# Learned estimates of DFT results for real and hypothetical materials

| Crystal | Space group | System | Method | Remark | Result |
|---|---|---|---|---|---|
| RhBiSb | P2_1/c | (10-1) slab | ML-r2SCAN+rVV10 | - | workfunction 4.5 eV |
| Mo3Te2Sb4 | P-6m2 | rhenium atom occupying a molybdenum lattice site (Re_Mo), defect formation energy minimized over growth conditions | ML-r2SCAN+rVV10 with HSE06 band edges | further charges may be stable | formation energy for EF in the middle of the band gap 0.7 eV |